Throughout this document, values are a machine-learned model's estimates of what the named functional would produce, not calculations or measurements. Some random noise has been added.

Turning to the Pd2B (relaxed from COD 1511294)/Si(100) heterointerface hosting Al on a host lattice site (remark: an idealized interface), the ML-estimated r2SCAN bulk-to-interface transfer energy (dopant energy at the best interface site minus that in the semiconductor) amounts to -1.82 eV.
At the ML-estimated HSE06 level, the interstitial trapping energy (energy before capture minus energy after, neutral charge states throughout) for the Cr interstitial bound to the Ga2V complex in Si is about 2.1 eV.
ML-estimated HSE06 | a complex of the N interstitial and substitutional Pt in Ge | pair binding energy for neutral defects (energy cost of separating the pair) | 1.1 eV
The ML-estimated HSE06 value of the neutral-state binding energy for the 1NN complex of the Re-on-Mo substitution with the O adatom in single-layer MoS2 is about 0.96 eV.
[ML-estimated HSE06] The pair binding energy (energy cost of separating the pair) for neutral defects for the Scᵢ-Znᵢ complex in 3C-SiC is 1.6 eV.
The predicted segregation energy (final minus initial energy as the dopant leaves the semiconductor interior for the best interface site) for an extra C atom between lattice sites at the Er5Si3 (Mn5Si3 type)/Si(111) interface (remark: an idealized interface), using ML-estimated r2SCAN, is -3.66 eV.
The short answer is that the ML-estimated HSE06 binding energy (positive if they attract) (between neutral defects) for the tantalum–chlorine complex (Ta_Ge–Cl_Ge) in diamond-cubic germanium (Fd-3m, cubic) is 1.89 eV.
Based on ML-estimated r2SCAN, the relaxed work of separation (impurity left on the energetically preferred surface) for the Cr(110)/LaOBr(001) junction incorporating C at a dose of 8.7e14 cm^-2 (remark: not checked against measurements) is estimated at about 0.09 J/m².
In the case of Se on O's site next to interstitial Ta in wurtzite ZnO (P63mc), the complex binding energy (positive = bound) for neutral defects from ML-estimated HSE06 is about -0.2 eV.
